A fitted model's guesses for real and hypothetical materials (not first-principles results).

According to ML-DFT-r2SCAN, Sr2LaGa3Pd6 (Fm-3m) has a plasma frequency ωp of 4.22 eV.

According to ML-DFT-r2SCAN, BaMg5Fe6Cu2Ni3 (Immm) has a plasma frequency ωp of 3.41 eV.

According to ML-DFT-r2SCAN, In₃Ag₃Mg (R3̄, #148) has a plasma frequency ωp of 5.53 eV.

At the ML-r2SCAN+rVV10 level, Bi₂ZrCa (P4/mmm, #123) shows a plasma frequency ωp of 3.73 eV.

According to ML-DFT-r2SCAN, Sc2PdGe2 (C2/m) has a plasma frequency ωp of 2.65 eV.

At the ML-DFT-r2SCAN level, Ir₅Ru (Cmmm, #65) shows a plasma frequency ωp of 8.67 eV.

According to ML-DFT-r2SCAN, Zr₂Mg₇Y (P6̄m2, #187) has a plasma frequency ωp of 2.90 eV.

According to ML-DFT-r2SCAN, AlCu₂Ni₄ (P2₁/m, #11) has a plasma frequency ωp of 4.02 eV.

At the ML-DFT-r2SCAN level, NbFeNiRu (P21/m) shows a plasma frequency ωp of 3.70 eV.

At the ML-DFT-r2SCAN level, Zn₂MgSr₈ (C2/m, #12) shows a plasma frequency ωp of 1.91 eV.

At the ML-DFT-r2SCAN level, Dy₂NdTbTe₂S₂ (P4mm, #99) shows an intraband plasma energy at the r2SCAN level of 3.92 eV.

At the ML-DFT-r2SCAN level, PdCoMg₂As₂ (Ibam, #72) shows a plasma frequency ωp of 2.57 eV.

According to ML-DFT-r2SCAN, Sn₃NbTa₄Y₃Li₂ (P4/mmm, #123) has a plasma frequency ωp of 3.05 eV.

At the ML-DFT-r2SCAN level, Pt₄ScCa₂Ge₃ (R3̄m, #166) shows a plasma frequency ωp of 3.92 eV.

At the ML-DFT-r2SCAN level, Na3In2Au5 (P-1) shows a plasma frequency ωp of 4.18 eV.

At the ML-DFT-r2SCAN level, Bi₃MgBa₂ (Fmmm, #69) shows a plasma frequency ωp of 2.59 eV.

According to ML-DFT-r2SCAN, La₆CO₃P₂ (P6₃/mmc, #194) has a plasma frequency ωp of 2.64 eV.

According to ML-r2SCAN+rVV10, MoBi₃AgFeS₈ (R3̄m, #166) has a plasma frequency ωp of 0.68 eV.

At the ML-r2SCAN, from the Fermi surface level, Ni₃La₄Ge (Pmm2, #25) shows an average plasma frequency of 2.71 eV.

At the ML-DFT-r2SCAN level, ZnCr2Te4 (Fd-3m) shows a plasma frequency ωp of 0.73 eV.

At the ML-DFT-r2SCAN level, AgMgSc₂ (P4/mmm, #123) shows a plasma frequency ωp of 3.87 eV.

According to ML-DFT-r2SCAN, Bi₆GaSr₂ (Amm2, #38) has a plasma frequency ωp of 3.97 eV.

According to ML-DFT-r2SCAN, CdAg (Pm3̄m, #221) has a plasma frequency ωp of 9.33 eV.

According to ML-DFT-r2SCAN, ZnSn5 (P6/mmm) has a plasma frequency ωp of 9.10 eV.

At the ML-DFT-r2SCAN level, LaScSi4 (Pbam) shows a plasma frequency ωp of 3.11 eV.

According to ML-r2SCAN+rVV10, NiCoSr₂ (R3m, #160) has a plasma frequency ωp of 2.62 eV.

According to ML-DFT-r2SCAN, Ti2Mo2C3 (C2/m) has a plasma frequency ωp of 3.99 eV.

According to ML-DFT-r2SCAN, PuMg4Sc3S9 (R3) has a plasma frequency ωp of 0.44 eV.

At the ML-DFT-r2SCAN level, ZnY₂Mg₂ (Immm, #71) shows a plasma frequency ωp of 3.56 eV.

At the ML-DFT-r2SCAN level, Mg3HfLa2 (P4mm) shows a plasma frequency ωp of 2.84 eV.

At the ML-DFT-r2SCAN level, BaSr₂As₆Pd₆ (P6̄m2, #187) shows a plasma frequency ωp of 3.76 eV.

At the ML-DFT-r2SCAN level, CaAuInAl (C2/m) shows a plasma frequency ωp of 4.40 eV.